ML-r²SCAN+rVV10 predicts that Ca5TeS4 (space group I4/mmm) (temperature: 300) has a mean lattice thermal conductivity with one isotope of each element at 300 K by the Boltzmann equation in r2SCAN of 7.6 W/(m K). ML-r²SCAN+rVV10 gives Sr3NbAs3O (space group P1, no. 1) a mean lattice thermal conductivity with one isotope of each element at 300 K by the Boltzmann equation in r2SCAN of 2.72 W/(m K). ML-r²SCAN+U predicts that CaPbV2O8 (space group Pnnm, no. 58) (at T = 300 K) has an isotopically pure lattice thermal conductivity of 2.58 W/(m K). ML-DFT (r2SCAN) gives Ca2Gd3MoWCl3O10 (space group P63/m, no. 176) (at T = 300 K) an isotopically pure lattice thermal conductivity of 2.33 W/(m K). ML-DFT (r2SCAN) gives Ba2GdRuO6 (space group Pnma, no. 62) (at T = 300 K) an isotopically pure lattice thermal conductivity of 2.11 W/(m K). ML-r²SCAN+U predicts that SnNiF6 (space group R-3) (at 300 K) has an isotopically pure lattice thermal conductivity of 7.9 W/(m K). ML-r²SCAN+rVV10 gives Cd6Hg9Se10S5 (space group Cc, no. 9) a mean lattice thermal conductivity with one isotope of each element at 300 K by the Boltzmann equation in r2SCAN of 0.34 W/(m K). ML-DFT (r2SCAN) gives ordered Mg0.5Zn0.5Co2S4 (space group F-43m, no. 216) (at T = 300 K) an isotopically pure lattice thermal conductivity of 21.6 W/(m K). ML-DFT (r2SCAN) gives Li2ZnS2 (space group Ibam) a mean lattice thermal conductivity with one isotope of each element at 300 K by the Boltzmann equation in r2SCAN of 3.12 W/(m K). ML-DFT (r2SCAN) gives LaSnNbO6 (space group P312) (at 300 K) an isotopically pure lattice thermal conductivity of 4.2 W/(m K). ML-DFT (r2SCAN) predicts that LuSiF7 (space group P21, no. 4) (at T = 300 K) has an isotopically pure lattice thermal conductivity of 2.34 W/(m K). ML-r²SCAN+rVV10 predicts that RbErS2 (space group R-3m) has a mean lattice thermal conductivity with one isotope of each element at 300 K by the Boltzmann equation in r2SCAN of 4.8 W/(m K). ML-DFT (r2SCAN) gives Cs4Zn7Sn6Sb10 (space group R3m, no. 160) a mean lattice thermal conductivity with one isotope of each element at 300 K by the Boltzmann equation in r2SCAN of 0.89 W/(m K). ML-r²SCAN+U gives MgTi2VO6 (space group R3, no. 146) (at T = 300 K) an isotopically pure lattice thermal conductivity of 12.1 W/(m K). ML-r²SCAN+rVV10 gives Cu2CdGeTe3S (space group Cm) (at 300 K) an isotopically pure lattice thermal conductivity of 3.9 W/(m K). ML-DFT (r2SCAN) predicts that NiLa5S8 (space group P-1, no. 2) (at T = 300 K) has an isotopically pure lattice thermal conductivity of 1.25 W/(m K).